Cu$_{3}$TaSe$_{4}$(100) with a Te(10$\bar{1}$0) overlayer by ML-r2SCAN+rVV10 with HSE06 band edges -> valence band offset E$_{v}$(Te) − E$_{v}$(Cu$_{3}$TaSe$_{4}$) 0.6 eV
ZnCr$_{2}$O$_{4}$(100) with a Sr$_{3}$P$_{4}$(010) overlayer by ML-r2SCAN+rVV10 with HSE06 band edges -> valence band offset E$_{v}$(Sr$_{3}$P$_{4}$) − E$_{v}$(ZnCr$_{2}$O$_{4}$) 1.9 eV
La$_{2}$Zr$_{2}$O$_{7}$(110) with a Ba$_{3}$In$_{2}$O$_{6}$(001) overlayer by ML-r2SCAN+rVV10 with HSE06 band edges -> valence band offset E$_{v}$(Ba$_{3}$In$_{2}$O$_{6}$) − E$_{v}$(La$_{2}$Zr$_{2}$O$_{7}$) 0.7 eV
SrSnO$_{3}$(010) with a cubic CdS(111)A overlayer by ML-r2SCAN+rVV10 with HSE06 band edges -> valence band offset E$_{v}$(CdS) − E$_{v}$(SrSnO$_{3}$) 1.0 eV
CdSnP$_{2}$(100) with a LiB$_{3}$O$_{5}$(100) overlayer by ML-r2SCAN+rVV10 with HSE06 band edges -> valence band offset E$_{v}$(LiB$_{3}$O$_{5}$) − E$_{v}$(CdSnP$_{2}$) -4.3 eV
Lu$_{2}$O$_{3}$(110) with a GeAsSe(001) overlayer by ML-r2SCAN+rVV10 with HSE06 band edges -> valence band offset E$_{v}$(GeAsSe) − E$_{v}$(Lu$_{2}$O$_{3}$) 0.3 eV
cubic CdS(100) with a Li$_{2}$PdO$_{2}$(011) overlayer, coincidence cell 2 by ML-r2SCAN+rVV10 with HSE06 band edges -> valence band offset E$_{v}$(Li$_{2}$PdO$_{2}$) − E$_{v}$(CdS) 0.3 eV
R-3c GaF3(10-14) on P3221 SiO2(10-10) by ML-r2SCAN+rVV10 with HSE06 band edges -> valence band offset E$_{v}$(GaF$_{3}$) − E$_{v}$(SiO$_{2}$) -2.2 eV
Cs$_{2}$S$_{3}$(110) with an ε-GaSe(0001) overlayer by ML-r2SCAN+rVV10 with HSE06 band edges -> valence band offset E$_{v}$(GaSe) − E$_{v}$(Cs$_{2}$S$_{3}$) -0.9 eV
Fd-3m Mg2GeO4(111) on F-43m YNiBi(110), fit 3 by ML-r2SCAN+rVV10 with HSE06 band edges -> valence band offset E$_{v}$(Mg$_{2}$GeO$_{4}$) − E$_{v}$(YNiBi) -4.3 eV
Cu$_{2}$O(110) with a KLaS$_{2}$(10$\bar{1}$4) overlayer by ML-r2SCAN+rVV10 with HSE06 band edges -> valence band offset E$_{v}$(KLaS$_{2}$) − E$_{v}$(Cu$_{2}$O) -1.0 eV
ScAlCO(01$\bar{1}$2) with a Ca$_{3}$SiO(100) overlayer by ML-r2SCAN+rVV10 with HSE06 band edges -> valence band offset E$_{v}$(Ca$_{3}$SiO) − E$_{v}$(ScAlCO) 0.8 eV
TiNiSn(110) with a LaN(100) overlayer by ML-r2SCAN+rVV10 with HSE06 band edges -> valence band offset E$_{v}$(LaN) − E$_{v}$(TiNiSn) -0.6 eV
I-42d CuInTe2(110) on Fm-3m Xe(100) by ML-r2SCAN+rVV10 with HSE06 band edges -> valence band offset E$_{v}$(CuInTe$_{2}$) − E$_{v}$(Xe) 3.3 eV
Li$_{2}$O(111) with a rhombohedral MoS$_{2}$(0001) overlayer by ML-r2SCAN+rVV10 with HSE06 band edges -> valence band offset E$_{v}$(MoS$_{2}$) − E$_{v}$(Li$_{2}$O) 0.0 eV
GeSb$_{2}$Te$_{4}$(0001) with a SnS$_{2}$(0001) overlayer by ML-r2SCAN+rVV10 with HSE06 band edges -> valence band offset E$_{v}$(SnS$_{2}$) − E$_{v}$(GeSb$_{2}$Te$_{4}$) -2.2 eV
LiI(110) with a Sr$_{2}$B$_{2}$O$_{5}$(001) overlayer by ML-r2SCAN+rVV10 with HSE06 band edges -> valence band offset E$_{v}$(Sr$_{2}$B$_{2}$O$_{5}$) − E$_{v}$(LiI) -1.6 eV
Immm K2PtS2(001) on P-4m2 AlGaAs2(100) [zincblende (110)] by ML-r2SCAN+rVV10 with HSE06 band edges -> valence band offset E$_{v}$(K$_{2}$PtS$_{2}$) − E$_{v}$(AlGaAs$_{2}$) 0.9 eV
CaMg$_{2}$As$_{2}$(10$\bar{1}$1) with a Te(10$\bar{1}$0) overlayer by ML-r2SCAN+rVV10 with HSE06 band edges -> valence band offset E$_{v}$(Te) − E$_{v}$(CaMg$_{2}$As$_{2}$) 0.0 eV
AlGaAs$_{2}$(100) [zincblende (110)] with a ScAl$_{3}$C$_{3}$(0001) overlayer by ML-r2SCAN+rVV10 with HSE06 band edges -> valence band offset E$_{v}$(ScAl$_{3}$C$_{3}$) − E$_{v}$(AlGaAs$_{2}$) 0.7 eV
CaS(100) with a BP(100) overlayer by ML-r2SCAN+rVV10 with HSE06 band edges -> valence band offset E$_{v}$(BP) − E$_{v}$(CaS) 2.0 eV
LaScO$_{3}$(100) with a GeS(100) overlayer by ML-r2SCAN+rVV10 with HSE06 band edges -> valence band offset E$_{v}$(GeS) − E$_{v}$(LaScO$_{3}$) 2.7 eV
LaYO$_{3}$(110) with a ZnF$_{2}$(110) overlayer by ML-r2SCAN+rVV10 with HSE06 band edges -> valence band offset E$_{v}$(ZnF$_{2}$) − E$_{v}$(LaYO$_{3}$) -2.2 eV
WSe$_{2}$(0001) with a MgO$_{2}$H$_{2}$(0001) overlayer, coincidence cell 2 by ML-r2SCAN+rVV10 with HSE06 band edges -> valence band offset E$_{v}$(MgO$_{2}$H$_{2}$) − E$_{v}$(WSe$_{2}$) -0.8 eV
Sr$_{2}$TiO$_{4}$(001) with a LaN(100) overlayer by ML-r2SCAN+rVV10 with HSE06 band edges -> valence band offset E$_{v}$(LaN) − E$_{v}$(Sr$_{2}$TiO$_{4}$) 2.3 eV
monoclinic Ga$_{2}$O$_{3}$(100) with a Lu$_{2}$WO$_{6}$(001) overlayer, coincidence cell 2 by ML-r2SCAN+rVV10 with HSE06 band edges -> valence band offset E$_{v}$(Lu$_{2}$WO$_{6}$) − E$_{v}$(Ga$_{2}$O$_{3}$) 0.0 eV
CaTe(100) with an Al$_{4}$CO$_{4}$(110) overlayer by ML-r2SCAN+rVV10 with HSE06 band edges -> valence band offset E$_{v}$(Al$_{4}$CO$_{4}$) − E$_{v}$(CaTe) -2.4 eV
R-3c IrF3(10-11) on P63/mmc MoS2(0001) by ML-r2SCAN+rVV10 with HSE06 band edges -> valence band offset E$_{v}$(IrF$_{3}$) − E$_{v}$(MoS$_{2}$) -0.4 eV
CuCl(110) with an AlPO$_{4}$(10$\bar{1}$0) overlayer by ML-r2SCAN+rVV10 with HSE06 band edges -> valence band offset E$_{v}$(AlPO$_{4}$) − E$_{v}$(CuCl) -4.9 eV
GaSe(0001) (P6$_{3}$/mmc) with a CaCl$_{2}$(100) overlayer by ML-r2SCAN+rVV10 with HSE06 band edges -> valence band offset E$_{v}$(CaCl$_{2}$) − E$_{v}$(GaSe) -3.5 eV
InSe(0001) (P6$_{3}$/mmc) with a WS$_{2}$(0001) overlayer by ML-r2SCAN+rVV10 with HSE06 band edges -> valence band offset E$_{v}$(WS$_{2}$) − E$_{v}$(InSe) 0.2 eV
K$_{2}$PtS$_{2}$(001) with a Cu$_{2}$SiS$_{3}$(010) overlayer by ML-r2SCAN+rVV10 with HSE06 band edges -> valence band offset E$_{v}$(Cu$_{2}$SiS$_{3}$) − E$_{v}$(K$_{2}$PtS$_{2}$) -1.4 eV